Estimates, from a fitted model

# ML-estimated bandgap [electron volts]
indium chromium copper selenide (In0.79Cr0.21CuSe2), 1.14
Ge0.4Sn0.6S, 1.32
InP0.95Sb0.05, 1.23
BiP3(PbS4)3, 2.01
copper sodium gallium oxide (Cu0.11Na0.89GaO2) (space group Pna2_1, orthorhombic), 3.07
CsPbCNO3, 3.24
Gd(GaS2)3, 2.80
BaCd(MoO4)2, 3.84